- Ta₂VC₂ [C2/m]: ML-PBEsol+SOC electrical resistivity at 300 K 23 μΩ-cm
- film of cubic ScSe(100) on hexagonal MoTe₂(0001): ML-r²SCAN+rVV10 (remark: this method failed a lab check) W_sep 0.5 J m⁻²
- BaNa4Hf2MnSe2S7 [P212121], Hf and Se on each other's sites, charge: 0: ML-r²SCAN total energy change on exchanging the positions of two nearby atoms 4.4 eV
- orthorhombic PdGe(011)/hexagonal BaAl₂O₄(101̄0) interface: ML-r²SCAN+rVV10 with HSE06 band edges (remark: this method failed a lab check) electron injection barrier 2.2 eV
- film of CoGa₃ on In₂AsP(110): ML-r²SCAN energy per unit interface area 0.8 J m⁻²
- CsCr₄Ti₂Si₁₀Se₂ [P4̄m2]: ML-r²SCAN+rVV10 formation enthalpy -0.4 eV per atom
- SrSO₄ (strontium sulphate) [Cmcm]: ML-r²SCAN static relative permittivity 7
- Hf₂Ta₃Mn₃O₁₂ [C2/c], 300 K: ML-r²SCAN κL (isotopically pure) 3 W m⁻¹ K⁻¹
- Ga₇Al₅ [C2/m]: ML-r²SCAN bulk modulus B0 68 GPa
- β-Al₀.₂₅In₀.₅Ga₁.₂₅O₃–β-Al₀.₇₅In₀.₅Ga₀.₇₅O₃ heterointerface, strained to β-Al₀.₂₅Ga₁.₇₅O₃ (2̄01): an ML model of a dielectric-dependent hybrid+SOC (remark: this method failed a lab check) valence band offset Ev(β-Al₀.₂₅In₀.₅Ga₁.₂₅O₃) − Ev(β-Al₀.₇₅In₀.₅Ga₀.₇₅O₃) 0.1 eV
- Si₀.₅₉Ni₀.₁₉Al₀.₁₇Ir₀.₀₅ glass: ML-r²SCAN (remark: a learned potential made the glass; the modulus is about 15% above a fully relaxed glass's) Young's modulus E 122 GPa
- Cu₂GeO₄ [I4₁/a]: ML-PBEsol+U ε_inf 5.7
- BaYbBr3 [Pnma]: ML-r²SCAN+rVV10 bulk modulus B0 29 GPa
- Ni(111)/corundum-type In₂O₃(0001) interface: ML-r²SCAN+rVV10 with HSE06 band edges electron injection barrier -0.1 eV
- PtO₂ (platinic oxide) [Pa3̄]: ML-r²SCAN, quasi-harmonic to first order r²SCAN orientation-averaged coefficient of linear thermal expansion at 300 K 4 ppm/K
- monolayer WSSe (Se side down) on Mo(110): ML-r²SCAN+rVV10 work of separation without relaxation 1.3 J m⁻²